According to an ML model of the study of a defect (r²SCAN+rVV10, against HSE06's band edges), In-site Co (Co$_{In}$) in indium(III) arsenide in F$\bar{4}$3m (remark: further charges may be stable) has a defect formation enthalpy at mid-gap E$_{F}$ under the growth conditions most favourable to the defect of 1.44 eV.

According to an ML model of the study of a defect (r²SCAN, against HSE06's band edges), H in an interstitial position (H$_{i}$) in titania in Pbca (remark: further charges may be stable) has a defect formation enthalpy at mid-gap E$_{F}$ under the growth conditions most favourable to the defect of -0.37 eV.

At the ML-r²SCAN with HSE06 band edges level, Mn in an interstitial position (Mn$_{i}$) in indium vanadate in P2/c (at the allowed chemical potentials that minimize its formation energy) (remark: further charges may be stable) shows a formation energy with the Fermi level at midgap of -0.69 eV.

According to ML-r²SCAN with HSE06 band edges, interstitial P in AsP6 in P2 (in the growth that favours it most) (remark: further charges may be stable) has a formation energy with the Fermi level at midgap of 1.60 eV.

According to ML-r²SCAN with HSE06 band edges, O-site C (C$_{O}$) in Ga$_{2}$Si$_{2}$O$_{7}$ in P2$_{1}$/c (at the allowed chemical potentials that minimize its formation energy) (remark: further charges may be stable) has a formation energy with the Fermi level at midgap of 4.09 eV.

At the ML model of the study of a defect (r²SCAN, against HSE06's band edges, with one trapped carrier's self-interaction removed) level, Cu in an interstitial position (Cu$_{i}$) in C$_{12}$H$_{16}$N$_{2}$ in P2$_{1}$/c (remark: further charges may be stable) shows a defect formation enthalpy at mid-gap E$_{F}$ under the growth conditions most favourable to the defect of 2.06 eV.

At the ML-r²SCAN with HSE06 band edges level, Mg on Ca's site in CaMgGe2O6 in C2/c (in the growth that favours it most) (remark: further charges may be stable) shows a formation energy with the Fermi level at midgap of 0.36 eV.

At the ML-r²SCAN with HSE06 band edges level, Li on Sr's site in Sr3CdO4 in Pmmm (in the growth that favours it most) (remark: further charges may be stable) shows a formation energy with the Fermi level at midgap of 0.58 eV.